Estimated by a model fitted to DFT

4H-silicon carbide, defect pair of As replacing Si and Li replacing Si by ML-predicted HSE06 -> Eb (positive if bound) for (As_Si-Li_Si)′′ formed from As_Si• + Li_Si′′′ 1.33 eV
diamond cubic Si in Fd-3m, Pd on Si's site next to interstitial Be by ML-predicted HSE06 -> Eb (positive if bound) for Fermi energy at the conduction band edge 1.1 eV
argutite (germanium dioxide), defect pair of Zr replacing Ge and an interstitial vanadium atom by estimated HSE06 -> Eb (positive if bound) for (Zr_Ge-vanadiumᵢ)•• formed from Zr_Ge× + vanadiumᵢ•• 0.26 eV
zinc blende indium phosphide in F4̄3m, defect pair of S replacing P and Y replacing In by ML-predicted HSE06 -> Eb (positive if bound) for neutral pair from neutral constituents 0.15 eV
low quartz (silica), defect pair of As replacing O and an interstitial Cu atom by surrogate HSE06 -> Eb (positive if bound) for (As_O-Cuᵢ)′′ formed from As_O′ + Cuᵢ′ 0.34 eV
w-aluminum nitride, defect pair of Sr replacing Al and an interstitial H atom by ML-HSE06 -> Eb (positive if bound) for (Sr_Al-Hᵢ)′′ formed from Sr_Al′ + Hᵢ′ -0.23 eV
beta-Ga2O3 in C2/m, Re on Ga's site next to S on O's site by ML-HSE06 -> Eb (positive if bound) for (Re_Ga-S_O)••••• formed from Re_Ga••• + S_O•• -1.49 eV
corundum (alumina), defect pair of N replacing O and S replacing O by ML-estimated HSE06 -> Eb (positive if bound) for (N_O-S_O)•••• formed from N_O•• + S_O•• 1.02 eV
2H-tungsten diselenide, defect pair of Ga replacing W and Si replacing W by estimated HSE06 -> Eb (positive if bound) for (Ga_W-Si_W)× formed from Ga_W× + Si_W× 0.37 eV
monoclinic hafnium oxide in P2₁/c, defect pair of Ba replacing Hf and Na replacing Hf by surrogate HSE06 -> Eb (positive if bound) for (Ba_Hf-Na_Hf)′ formed from Ba_Hf× + Na_Hf′ 1.96 eV
monoclinic IGZO (InGaZnO₄) in P2/m, defect pair of an In antisite on the O site and an In vacancy, alloy with ordered site occupancy by ML-estimated HSE06 -> Eb (positive if bound) for (In_O-V_In)′′ formed from In_O• + V_In′′′ 3.41 eV
wurtzite gallium nitride, defect pair of Be replacing Ga and Na replacing Ga by ML-estimated HSE06 -> Eb (positive if bound) for neutral pair from neutral constituents 1.23 eV
C in Fd-3m, Al on C's site next to Cl on C's site by ML-HSE06 -> Eb (positive if bound) for (Al_C-Cl_C)• formed from Al_C′ + Cl_C•• 3.34 eV
baddeleyite (zirconia), defect pair of Ta replacing Zr and an interstitial Cl atom by ML-HSE06 -> Eb (positive if bound) for (Ta_Zr-Clᵢ)′ formed from Ta_Zr× + Clᵢ′ 0.35 eV
bixbyite In2O3 in Ia-3, Ti on In's site next to Ti on In's site by ML-estimated HSE06 -> Eb (positive if bound) for neutral pair from neutral constituents -0.25 eV
h-BN in P63/mmc, Lu on B's site next to Mg on B's site by ML-predicted HSE06 -> Eb (positive if bound) for (Lu_B-Mg_B)× formed from Lu_B× + Mg_B× 1.25 eV